Estimates for ideal, clean interfaces

compound	theory	work of separation [J m-2]
R-3m KLuS2(10-14) on Fm-3m Rb2O(110)	ML-r²SCAN+rVV10	0.76
I4/m Nb5Te4(110) on Pbcn FeAl3Si2(100)	ML-r²SCAN+rVV10	0.95